Crystal & Symmetry & System & Theory & Remark & Result \\
\hline
monoclinic Sr$_{4}$H$_{4}$Br$_{3}$O$_{4}$F & Pc, monoclinic & N substitutional on O (N$_{\mathrm{O}}$) & ML-DD-RSH-CAM & further charges may be stable & (0/−1) CTL above the VBM 4.62 eV \\
Cd3Mg2TeSe4 & Imm2 & at 300 K & ML-r2SCAN+rVV10 & - & isotopically pure lattice thermal conductivity 3.5 W/(m·K) \\